Predictions of a model fitted to DFT for real and hypothetical materials (not simulated directly)

Crystal, Space group, Functional, Bulk elastic modulus [GPa]
Cs2U3O8(IO3)4, P-1, ML-r2SCAN, 21